# Predictions of a model fitted to DFT (not calculations)

We ran ML-r²SCAN on K2ThMo3O12 [C2/c] and found that its effective mass of electrons is 7.2 m_e.
When tetragonal Cd2BeSe2Br2 [P-4m2, #115] is calculated with ML-r²SCAN, the effective mass of electrons is 0.244 m_e.
When trigonal NaTlMo2O8 [P-3m1, #164] is calculated with ML-r²SCAN, the effective mass of electrons is 4.5 m_e.
When tetragonal HgAl2S4 [I422, #97] is calculated with ML-r2SCAN+rVV10, the effective mass of electrons is 0.29 m_e.